Machine-learning estimates for possibly hypothetical materials.

compound  symmetry  theory  formation enthalpy [eV/atom]
Mn3In2Nd4Te7Se5  Pmm2  ML-r2SCAN+rVV10  -1.28